Neural-network predictions for known or invented materials.

Task: estimate the ML-HSE06 + spin-orbit coupling result for the interface of In0.5Al0.125Ga0.375As with Al0.875Ga0.125As0.6875P0.3125 grown on InP(001) (remark: this method failed a lab check).
Answer: conduction band discontinuity ΔEc (positive if higher in Al0.875Ga0.125As0.6875P0.3125) 0.38 eV